ML-r2SCAN with HSE06 band edges predicts that Zr3Cu4Si2 in contact with 3C-SiC(110) (remark: this method failed a lab check) has a Schottky barrier height for electrons of 0.4 eV.
ML-r2SCAN with HSE06 band edges predicts that Hf2Pd in contact with F-terminated diamond(110) (remark: this method failed a lab check) has a Schottky barrier height for electrons of 0.8 eV.
ML-r2SCAN with HSE06 band edges predicts that NbCr2 on diamond(110) (remark: this method failed a lab check) has a Schottky barrier height for electrons of 4.2 eV.
ML-r2SCAN with HSE06 band edges predicts that Nb3Ge in contact with InGaP2(001) (remark: this method failed a lab check) has a Schottky barrier height for electrons of 0.8 eV.